Machine-learning estimates, not calculations

1. zincblende Si0.5Ge0.5, nearest-neighbor Cu_i–Sn_Si pair, an ordered alloy: ML-estimated HSE06 hybrid DFT association energy (energy cost of separating the pair) for (Sn_Si-Cu_i)^{-} formed from Sn_Si^{0} + Cu_i^{-} 0.14 eV
2. bixbyite In2O3 in Ia-3, nearest-neighbor Ti_In–C_In pair: ML-estimated HSE06 hybrid DFT (remark: shallow levels aren't counted) (2+/3+) CTL above the VBM 0.22 eV
3. fluorite CaF2, nearest-neighbor Ta_Ca–Lu_Ca pair: estimated HSE06 hybrid DFT association energy (energy cost of separating the pair) for (Lu_Ca-Ta_Ca)^{0} formed from Lu_Ca^{+} + Ta_Ca^{-} 0.89 eV
4. hafnon (HfO4Si), nearest-neighbor Na_Hf–B_Si pair: estimated HSE06 hybrid DFT (remark: shallow levels aren't counted) (2−/−) CTL above the VBM 1.6 eV